Machine-learning estimates, not calculations

[ML-r2SCAN+rVV10] hexagonal Hf5Si3(10-10)/rhombohedral LaAlO3(11-20) junction (remark: this method failed a lab check: work of separation): work of separation = 2.47 J m-2